Estimated by a model fitted to DFT

We ran ML-predicted r2SCAN+rVV10 on Al3Sc(111)/SrF2(110) (fluorite structure) (remark: this method failed a lab check: a work of adhesion's change between two substrates) and found that its work of separation is 0.5 J/m².
We ran ML-predicted r2SCAN+rVV10 on a BiVO4(010) [C2/c]/BaTiF6(10-10) [R-3m] stack and found that its work of separation is 0.4 J/m².
We ran ML-predicted r2SCAN+rVV10 on a Ge(100) [Fd-3m]/Sr2ZnN2(110) [I4/mmm] stack and found that its work of separation is 1.3 J/m².
When a GaAs(110) [F-43m]/CsS(011) [Immm] stack is calculated with ML-predicted r2SCAN+rVV10, the work of separation is 0.3 J/m².
We ran ML-predicted r2SCAN+rVV10 on a PdGa(110) [P213]/AlInAs2(100) [P-4m2] [zincblende (110)] stack (remark: this method failed a lab check: work of separation) and found that its work of separation is 1.6 J/m².
We ran ML-predicted r2SCAN+rVV10 on Fm-3m YP(100) on I41/amd ZrSiO4(110) (remark: this method failed a lab check: work of separation) and found that its work of separation is 0.6 J/m².
When Ce(111)/MgWO4(010) (wolframite structure) is calculated with ML-predicted r2SCAN+rVV10 (remark: this method failed a lab check: a work of adhesion's change between two substrates), the work of separation is 1.7 J/m².
We ran ML-predicted r2SCAN+rVV10 on Cu(001)/TiSi2(001) (C54 structure) (remark: this method has passed no lab check, and failed one on pairs that react) and found that its work of separation is 3.2 J/m².
When a SrSi6N8(100) [Imm2]/SnO2(100) [P42/mnm] stack is calculated with ML-predicted r2SCAN+rVV10, the work of separation is 3.3 J/m².
We ran ML-predicted r2SCAN+rVV10 on Pm-3m BaMoO3(110) on Fd-3m Fe3O4(100) and found that its work of separation is 1.7 J/m².
We ran ML-predicted r2SCAN+rVV10 on an Y2C(0001) [R-3m]/Na3OCl(110) [Pm-3m] stack (remark: this method failed a lab check: work of separation) and found that its work of separation is 0.4 J/m².
When a TiGe2(111) [Fddd]/Pd20Te7(01-12) [R-3] stack is calculated with ML-predicted r2SCAN+rVV10, the work of separation is 2.2 J/m².